Compound	Functional	Remark	Formation energy [eV/atom]
amorphous Nb43W57 at 2.651 g/cm³	ML-r2SCAN+rVV10	a learned potential made the glass	0.5
SiBOxNy glass (Si:B = 93:7, O:N = 94:6)	ML-r2SCAN+rVV10	a learned potential made the glass	-2.8
amorphous Ta41H32N27 at 1.956 g/cm³	ML-r2SCAN+rVV10	a learned potential made the glass	-0.6
Ga0.6Sn0.26Ta0.14O1.77 glass	ML-r2SCAN+rVV10	a learned potential made the glass	-2.1
Si–C–H glass (41 at.% Si, 32 at.% C and 27 at.% H, 2.604 g/cm3)	ML-r2SCAN+rVV10	a learned potential made the glass	0.1
amorphous Ge29In29W23S19 oxide	ML-r2SCAN+rVV10	a learned potential made the glass	-1.9
amorphous Ti45Hf37Mo18 oxide	ML-r2SCAN+rVV10	a learned potential made the glass	-3.2
Ge45Si51Te4 glass	ML-r2SCAN+rVV10	a learned potential made the glass	0.2
La0.4Si0.37Ti0.23O1.8 glass	ML-r2SCAN+rVV10	a learned potential made the glass	-3.4
B74C5Co4Fe17 glass (3.013 g/cm3)	ML-r2SCAN+rVV10	a learned potential made the glass	0.3
amorphous Si68Bi32 oxide	ML-r2SCAN+rVV10	a learned potential made the glass	-2.5
W0.56Si0.4Bi0.04O2.54 glass	ML-r2SCAN+rVV10	a learned potential made the glass	-2.4